Surrogate-model predictions

Formula	Symmetry	Case	Functional	Binding energy E$_b$ for Cd$_{\mathrm{Hf}}^{×}$ + Lu$_{\mathrm{Hf}}^{×}$ -> (Cd$_{\mathrm{Hf}}$–Lu$_{\mathrm{Hf}}$)$^{×}$ (> 0 is attractive) [eV]
polar orthorhombic hafnium oxide	#29	(Cd$_{\mathrm{Hf}}$ + Lu$_{\mathrm{Hf}}$) complex	ML-predicted HSE06	0.75